According to ML-r2SCAN and HSE06, HfAgRbF₆ in P3̄1c, No. 163 has a low-frequency dielectric constant of 6.04.
According to ML-DFT (r2SCAN), the PtZn₃ (221) surface in Pm3̄n, No. 223 has a work function Φ of 4.32 eV.
At the ML-DFT (r2SCAN) level, TlSm₂ in Pmmn, No. 59 shows a modulus of rigidity of 24.3 GPa.
At the ML-DFT (r2SCAN) level, the (201) surface of Fe3Rh4 in C2/m shows a work function Φ of 4.50 eV.
At the ML-r2SCAN+rVV10 level, Va_Te× in BiY₄Sr₁₂As₃Te₁₀ in Pm, No. 6 (Te-rich limit) shows a formation enthalpy of 4.54 eV.
According to ML-r2SCAN+rVV10, Pb₃SrSe₄ in Pm3̄m, No. 221 (for T = 300 K) has a k_L (no isotope scattering) of 1.70 W m⁻¹ K⁻¹.
According to ML-HSE06 + spin-orbit coupling, the In₀.₅₆₂₅Ga₀.₄₃₇₅As–In₀.₆₈₇₅Al₀.₁₂₅Ga₀.₁₈₇₅As heterointerface grown on In₀.₆₂₅Al₀.₃₇₅As(001) (remark: this method failed a lab check) has a valence band offset of In₀.₅₆₂₅Ga₀.₄₃₇₅As with respect to In₀.₆₈₇₅Al₀.₁₂₅Ga₀.₁₈₇₅As of 0.07 eV.
According to ML-DFT (r2SCAN), Ni₃Fe₃Mn₂ in Cmcm, No. 63 has a Drude plasma energy ħΩ_p of 4.66 eV.
According to ML-DFT (r2SCAN), a-HfSiO₄ with a crystalline RuOs overlayer (remark: a learned potential made the glass) has a W_sep (unrelaxed) of 0.91 J m⁻².
According to ML-DFT (r2SCAN), Li3AsSe2S2 in P1 has a bulk modulus of 26.9 GPa.
At the ML-r2SCAN+rVV10 level, ZnCdGeSe4 in P213 (at 300 K) shows a k_L (no isotope scattering) of 2.51 W m⁻¹ K⁻¹.
At the ML-r2SCAN+rVV10 level, HfSr₂Te₄ in Pbam, No. 55 shows an effective mass of a hole (m*_h) of 0.47 m0.
According to ML-r2SCAN+rVV10, the Ca₂SrN (101̄1) surface in R3̄m, No. 166 has a surface energy per unit area of 0.60 J m⁻².
At the ML-DFT (r2SCAN) level, the TiSrN₂ (031) surface in Pnma, No. 62 shows an IP of 3.73 eV.
According to ML-r2SCAN with HSE06 band edges, ZrGe on AlGaN2(0001) (remark: this method failed a lab check) has a Schottky barrier to the conduction band of 1.66 eV.
At the ML-DFT (r2SCAN) level, a dilute Y solute in Nb in Pm-3n shows an enthalpy of solution from the pure element of 1.31 eV.